Machine-learning estimates, not calculations

Q: What does estimated r2SCAN+rVV10 give for ScTaO$_4$(110) (P2/c)/HfSe$_3$(10$\bar{1}$) (P2$_1$/m)?
A: The work of separation is 0.66 J m⁻².

Q: What does estimated r2SCAN+rVV10 give for SrNbO$_3$(010) (Pnma)/TaIr$_3$(110) (Pm$\bar{3}$m)?
A: The work of separation is 3.29 J m⁻².

Q: What does estimated r2SCAN+rVV10 give for MoP(10$\bar{1}$0) (P$\bar{6}$m2)/SmRh(110) (Pm$\bar{3}$m)?
A: The work of separation is 3.08 J m⁻².

Q: What does estimated r2SCAN+rVV10 give for R-3m Bi4Se3(0001) on Fm-3m Cs2PtCl6(111) (remark: this method failed a lab check: work of separation)?
A: The work of separation is 0.26 J m⁻².

Q: What does estimated r2SCAN+rVV10 give for Na$_3$Sb(0001) (P6$_3$/mmc)/BeO$_2$H$_2$(011) (P2$_1$2$_1$2$_1$)?
A: The work of separation is 0.55 J m⁻².

Q: What does estimated r2SCAN+rVV10 give for NdHg(110) (Pm$\bar{3}$m)/SnO$_2$(110) (P4$_2$/mnm) (remark: this method failed a lab check: work of separation)?
A: The work of separation is 2.47 J m⁻².

Task: estimate the estimated r2SCAN+rVV10 result for ZnSnF$_6$(01$\bar{1}$2) (R$\bar{3}$)/ZnSiO$_3$(110) (C2/c).
Answer: work of separation 0.71 J m⁻²

Q: What does estimated r2SCAN+rVV10 give for Fe(111) (Im$\bar{3}$m)/NbSi$_2$(0001) (P6$_2$22)?
A: The work of separation is 4.13 J m⁻².

Q: What does estimated r2SCAN+rVV10 give for NbP(101) (I4$_1$md)/LiGa(110) (Fd$\bar{3}$m)?
A: The work of separation is 2.17 J m⁻².

Q: What does estimated r2SCAN+rVV10 give for Sb(0001) on Sr-ended SrVO3(001) (cubic perovskite structure) (remark: this method has passed no lab check, and failed one on pairs that react)?
A: The work of separation is 0.62 J m⁻².

Task: estimate the estimated r2SCAN+rVV10 result for Cmcm ZrGe2(001) on P42/mnm IrO2(100).
Answer: work of separation 3.24 J m⁻²

Task: estimate the estimated r2SCAN+rVV10 result for Ti$_2$InN(10$\bar{1}$0) (P6$_3$/mmc)/Cu$_2$CdSnTe$_4$(101) (I$\bar{4}$2m) (remark: this method failed a lab check: work of separation).
Answer: work of separation 1.28 J m⁻²

Q: What does estimated r2SCAN+rVV10 give for P63/m Nb3Se4(11-20) on Pm-3n Mo3Ge(111)?
A: The work of separation is 2.21 J m⁻².

Task: estimate the estimated r2SCAN+rVV10 result for NbO(110) (Pm$\bar{3}$m)/BaZrN$_2$(001) (P4/nmm) (remark: this method failed a lab check: work of separation).
Answer: work of separation 1.53 J m⁻²

Q: What does estimated r2SCAN+rVV10 give for PdGa(110) (P2$_1$3)/Nb$_4$AlC$_3$(0001) (P6$_3$/mmc)?
A: The work of separation is 3.7 J m⁻².

Task: estimate the estimated r2SCAN+rVV10 result for Pm-3n Nb3Sn(110) on Pm-3m Sr3BiN(110) (remark: this method failed a lab check: work of separation).
Answer: work of separation 2.35 J m⁻²